WMoSe2S2 in P-6m2, Ta_{Mo} defect by ML-r2SCAN+rVV10 with HSE06 band edges (remark: further charges may be stable) -> transition level above valence band (0/-1) 0.06 eV
Na0.5Ag0.5TaO3/Ba0.5Pb0.5SnO3 on KTaO3(001) by an ML model of a dielectric-dependent hybrid with spin–orbit coupling (remark: this method failed a lab check) -> hole barrier from the first layer into the second 0.19 eV
amorphous 57.9SiO2-32.8MgO-9.3Al2O3 (mol%) by ML-r2SCAN (remark: a learned potential made the glass) -> predicted gap with tail states 4.34 eV
Nd3ZrN2 in P63/mmc by ML-r2SCAN+rVV10 -> energy of formation -1.12 eV/atom
single-layer WS2 channel with an amorphous Si0.9Er0.1S1.95 dielectric by ML-r2SCAN with hybrid band edges (remark: a learned potential made the glass; this method failed a lab check; 4f levels left out) -> electron barrier 1.57 eV
HgMnI2 in R-3m, (01-18) surface by ML-r2SCAN -> surface energy 0.07 J/m2
K2Ti3Hg4MoO14 in R3m by ML-r2SCAN -> energy of formation -1.98 eV/atom
2L-CrSBr by ML-r2SCAN+rVV10 (remark: this method failed a lab check) -> work of separation 0.239 J/m²
amorphous Si92Mg8 oxynitride with 38% N by ML-r2SCAN (remark: a learned potential made the glass) -> formation energy -2.10 eV/atom
Ra3SrS4 in Cmmm by ML-r2SCAN+rVV10 -> mean electron mass 0.44 m_e
Bi2PtO4 in P4/ncc by ML-r2SCAN -> energy of formation -1.01 eV/atom
C13H16O5 in C2, V_{O}^{0} defect, under oxygen-rich conditions by ML-r2SCAN -> defect formation energy 2.59 eV
KSr7Ir4Zn4O24 in P-4, neutral O vacancy, O-rich by ML-r2SCAN -> defect formation energy 1.05 eV
Be13Al2Si13P28 in P1, (010) surface by ML-r2SCAN -> surface energy 1.18 J/m2
Pd(111) on YPO4(100) (zircon structure) by ML-r2SCAN+rVV10 with HSE06 band edges -> electron barrier 4.30 eV
Y6Te3As2Se in Pma2 by ML-r2SCAN -> energy of formation -1.77 eV/atom